formula; symmetry; system; theory; remark; (+/0) CTL above the VBM [eV]
MgTbB5O10; P21/c; v_O defect; ML-DD-RSH-CAM; "further charges may be stable; 4f levels left out"; 5.37
GaCu3Pt2C6N12; P-1; N on C's site; ML-r2SCAN with HSE06 band edges; further charges may be stable; 0.54
LiMnSb; P4/nmm; interstitial Sb; ML-hybrid DFT (HSE06); further charges may be stable; 0.47
MgSiN2; I-42d; v_N defect; ML-hybrid DFT (HSE06); further charges may be stable; 3.79
ZnMg5O6; C2/m; Zn_Mg defect; ML-r2SCAN with HSE06 band edges; further charges may be stable; 0.69
NbAlCa4O8; P21/c; Ni_Nb defect; ML-r2SCAN with HSE06 band edges; further charges may be stable; 0.93
NbMg2LaN4; Pmn21; Al_Mg defect; ML-r2SCAN with HSE06 band edges; further charges may be stable; 3.22
TlVO9S2; P212121; Ni_V defect; ML-r2SCAN with HSE06 band edges; further charges may be stable; 0.72
NaBa2ReN4; P21/m; Ba on Na's site; ML-r2SCAN with HSE06 band edges; further charges may be stable; 2.88
ZrSr2Ge2Te3Se4; R3; In_Zr defect; ML-r2SCAN+rVV10 with HSE06 band edges; further charges may be stable; 0.30
MnScAlSe4; P3m1; interstitial Se; ML-r2SCAN with HSE06 band edges; further charges may be stable; 0.35
Li3KO2; Ibam; O vacancy; ML-hybrid DFT (HSE06); further charges may be stable; 3.43
BaSiN2; Cmce; Fe_Si defect; ML-r2SCAN with HSE06 band edges; further charges may be stable; 1.06
Mg2SnSiP4; I-4; As on Sn's site; ML-hybrid DFT (HSE06); further charges may be stable; 1.65
clinopyroxene MgCaGe2O6; -; Au_O defect; ML-DD-RSH-CAM; further charges may be stable; 4.98
ordered Mg0.5Zn0.5Se; P-4m2, tetragonal; samarium dopant on a magnesium site; ML-hybrid DFT (HSE06); "further charges may be stable; 4f levels left out"; 2.89
BaMgBO3F; P-6; v_B defect; ML-r2SCAN with HSE06 band edges; further charges may be stable; 2.28
MgGeSe2; R-3m; v_Se defect; ML-hybrid DFT (HSE06); further charges may be stable; 0.79
TaLuO4; I41/a; v_O defect; ML-hybrid DFT (HSE06); further charges may be stable; 4.16
Ba2MgAs2; Cmc21; O on As's site; ML-r2SCAN+rVV10 with HSE06 band edges; further charges may be stable; 1.30
Cd3SiO5; P4/nmm; Nb_Si defect; ML-hybrid DFT (HSE06); further charges may be stable; 2.55
Y2Hf2O5S2; I4/mmm; Nb on Hf's site; ML-hybrid DFT (HSE06); further charges may be stable; 1.90
Sb2NiO6; P42/mnm; interstitial O; ML-r2SCAN with HSE06 band edges; further charges may be stable; 0.99
BS2; P21/c; P_S defect; ML-hybrid DFT (HSE06); further charges may be stable; 0.46
Na6SbAsO8; P-3; O_i defect; ML-hybrid DFT (HSE06); further charges may be stable; 1.21
ZnSnO3; R3c; Nb on Sn's site; ML-r2SCAN with HSE06 band edges; further charges may be stable; 3.16
CaF2; Pnma; H_i defect; ML-DD-RSH-CAM; further charges may be stable; 8.17
Ca7VSi4O17F; Pc; F vacancy; ML-hybrid DFT (HSE06); further charges may be stable; 4.02
GaB7N8; Imm2; v_N defect; ML-DD-RSH-CAM; further charges may be stable; 4.28
Sn2Be2As3P; C2; v_As defect; ML-DD-RSH-CAM; further charges may be stable; 0.58
Y2Se3O9; Pnma; v_O defect; ML-r2SCAN with HSE06 band edges; further charges may be stable; 2.16
ZnO; F-43m; N on O's site; ML-DD-RSH-CAM; further charges may be stable; 1.35